Estimated by a model fitted to DFT

crystal & theory & remark & work of interfacial separation [J/m²] \\
\hline
Ti5Si3 (0001) on BeSe (111)A & ML-predicted r²SCAN+rVV10 & this method failed a lab check: work of separation & 2.39 \\
ZrTe3 (001) on PtIn2 (111) & ML-predicted r²SCAN+rVV10 & - & 0.65 \\